compound & space group & system & method & remark & result \\
\hline
Ba$_{2}$FeCrO$_{5}$ & P6$_{3}$/mmc, no. 194 & - & ML-r²SCAN+U & - & hole eff. mass 8 m0 \\
AgLiZnSiTe$_{4}$ & P2$_{1}$/m, no. 11 & Sb atom occupying an Ag lattice site & ML-r²SCAN+rVV10 with HSE06 band edges & further charges may be stable & donor level (+/0) above E$_{v}$ 0.7 eV \\
hexagonal lead iodide (0001) [4H polytype]/tetragonal cadmium silicon arsenide (101) & - & - & ML-r²SCAN+rVV10 & this method failed a lab check & work of separation per unit area 0.2 J/m2 \\
AgCdP & F$\bar{4}$3m, no. 216 & (111) slab & ML-DFT (r2SCAN) & - & vacuum work function 4.3 eV \\
Fe$_{6}$NiPt & Pm$\bar{3}$, no. 200 & (321) slab & ML-DFT (r2SCAN) & - & vacuum work function 4.2 eV \\
In$_{0.375}$Ga$_{0.625}$As$_{0.3125}$P$_{0.6875}$–Al$_{0.375}$Ga$_{0.625}$As$_{0.8125}$Sb$_{0.1875}$ heterointerface (substrate: InP(001)) & - & - & ML-HSE06 + spin-orbit coupling & this method failed a lab check & CBO (Al$_{0.375}$Ga$_{0.625}$As$_{0.8125}$Sb$_{0.1875}$ − In$_{0.375}$Ga$_{0.625}$As$_{0.3125}$P$_{0.6875}$) 0.2 eV \\
Rb$_{4}$In$_{6}$BiSbRu & P2$_{1}$/c, no. 14 & for T = 300 K & ML-DFT (r2SCAN) & - & monoisotopic lattice thermal conductivity 0.5 W/mK \\
CaSiO$_{3}$ & P$\bar{1}$, no. 2 & Ga atom occupying an O lattice site & ML-hybrid DFT (HSE06) & further charges may be stable & acceptor level (0/−) above E$_{v}$ 4.4 eV \\
β-ZnMoO$_{4}$ & - & Al atom occupying a Zn lattice site & ML-r²SCAN with HSE06 band edges & further charges may be stable & donor level (+/0) above E$_{v}$ 3.2 eV \\
NiPd$_{6}$Au & P4/mmm, no. 123 & - & ML-DFT (r2SCAN) & - & shear modulus μ 50 GPa \\
Sc21GaCu24O10 & P4mm & - & ML-DFT (r2SCAN) & - & free-carrier plasma frequency 2.8 eV \\
MgAu on a 3C-SiC(110) substrate & - & - & ML-DFT (r2SCAN) & - & interfacial energy 2.3 J/m2 \\
Bi in Cu at 500 K & - & - & ML-DFT (r2SCAN) & - & intergranular segregation free energy -1.0 eV \\
MgSnGeO$_{5}$ & C2/c, no. 15 & - & ML-DFT (r2SCAN) & - & predicted E$_{gap}$ 3.1 eV \\
a-SiO$_{2}$/a-HfO$_{2}$ interface with Mo–Bi oxide interlayer (cation ratio 50:50) & - & - & ML-DFT (r2SCAN) & a learned potential made the glass; this method failed a lab check; the HfO2 is largely crystalline & threshold voltage shift -0.49 V \\
Ba$_{2}$Cu$_{2}$Te$_{2}$S & C2/m, no. 12 & - & ML-r²SCAN+rVV10 & without LO-TO splitting & highest optical phonon frequency at Γ 272 cm^-1 \\
ordered Na$_{2.75}$Li$_{0.25}$AlF$_{6}$ & R$\bar{3}$, no. 148 & - & ML-DFT (r2SCAN) & - & shear modulus μ 30 GPa \\
a-PTaO$_{5}$–4H-SiC interface & - & - & ML-r²SCAN with hybrid band edges & a learned potential made the glass; this method failed a lab check & conduction-edge offset (PTaO$_{5}$ relative to 4H-SiC) 1.5 eV \\
a-Si$_{0.9}$Mg$_{0.1}$O$_{1.9}$–In$_{2}$AsP interface & - & - & ML-r²SCAN with hybrid band edges & a learned potential made the glass; this method failed a lab check & conduction-edge offset (Si$_{0.9}$Mg$_{0.1}$O$_{1.9}$ relative to In$_{2}$AsP) 4.6 eV \\
Nb$_{3}$Sn$_{2}$GeO$_{9}$F$_{3}$ & P$\bar{1}$, no. 2 & Sn interstitial, Δμ at the growth limit of lowest defect ΔH$_{f}$ & ML-r²SCAN+rVV10 with HSE06 band edges & further charges may be stable & energy of defect formation with the Fermi level at the gap centre 1.8 eV \\
CaP$_{2}$ & P2$_{1}$/c, no. 14 & - & ML-DFT (r2SCAN) & - & bulk elastic modulus 48 GPa \\
InAsS$_{3}$ & P2$_{1}$/m, no. 11 & (001) slab & ML-DFT (r2SCAN) & - & specific surface energy 0.1 J/m2 \\
rhenium(10$\bar{1}$0)/ML α-In$_{2}$Se$_{3}$ (tetrahedral indium down) junction & - & - & ML-r²SCAN+rVV10 with HSE06 band edges & this method failed a lab check & electron injection barrier 0.3 eV \\
a-Y$_{0.9}$Pr$_{0.1}$O$_{1.5}$–silicon interface & - & - & ML-r²SCAN with hybrid band edges & a learned potential made the glass; this method failed a lab check; 4f levels left out & conduction-edge offset (Y$_{0.9}$Pr$_{0.1}$O$_{1.5}$ relative to Si) 1.6 eV \\
Mg$_{15}$Sc$_{2}$NbZnCo$_{3}$ & P2/m, no. 10 & - & ML-DFT (r2SCAN) & - & bulk elastic modulus 52 GPa \\
a-Si$_{0.87}$Al$_{0.13}$O$_{1.383}$N$_{0.368}$ & - & - & ML-DFT (r2SCAN) & a learned potential made the glass & static relative permittivity 5.1 \\
cubic barium oxide (100) contacted by orthorhombic dimolybdenum carbide (101) & - & - & ML-r²SCAN+rVV10 with HSE06 band edges & this method failed a lab check & electron injection barrier 0.3 eV \\
trigonal lanthanum oxide (0001) contacted by orthorhombic Ru$_{5}$Si$_{3}$(110) & - & - & ML-r²SCAN+rVV10 with HSE06 band edges & this method failed a lab check & electron injection barrier 2.2 eV \\
CuBe2GaS4 & I-42m & Si on Ga's site & an ML model of the study of a defect (r²SCAN, against HSE06's band edges) & further charges may be stable & formation energy of the defect with the Fermi level at mid-gap, under growth conditions that favour it 0.9 eV \\
Y$_{2}$Si$_{2}$O$_{7}$ & Fd$\bar{3}$m, no. 227 & (110) slab & ML-DFT (PBEsol) & - & ionization energy 5.5 eV \\
ordered Cd$_{0.5}$Zn$_{0.5}$Se & P$\bar{4}$m2, no. 115 & Cd interstitial, Δμ at the growth limit of lowest defect ΔH$_{f}$ & ML-r²SCAN with HSE06 band edges & further charges may be stable & energy of defect formation with the Fermi level at the gap centre 1.2 eV \\
Y-doped Mo at 650 K & - & - & ML-DFT (r2SCAN) & - & intergranular segregation free energy -1.4 eV \\